crystal; symmetry; functional; splitting of the top two valence bands [eV]
Sb(VO3)(TeO3); C2/c; ML-r2SCAN+rVV10; 0.05
Rb3BiF6; P42/m; ML-r2SCAN+rVV10; 0.10
K2LiTl3O6; C2/m; ML-r2SCAN+rVV10; 0.01
Ti2Ni2InBi; I-42d; ML-DFT-r2SCAN; 0.00
SrAg2HfF8; Pmmm; ML-DFT-r2SCAN; 0.01
YBe2V4O13; R-3m; ML-DFT-r2SCAN; 0.21
AgKP2S6; R-3; ML-r2SCAN+rVV10; 0.02
LaAg2BiO2S2; P4mm; ML-DFT-r2SCAN; 0.02
KTiZn2Ag2F9; R32; ML-DFT-r2SCAN; 0.58
Rb6BaCl8; Fm-3m; ML-r2SCAN+rVV10; 0.00
K2SiF6; P321; ML-DFT-r2SCAN; 0.00
InAsS4; C2221; ML-r2SCAN+rVV10; 0.33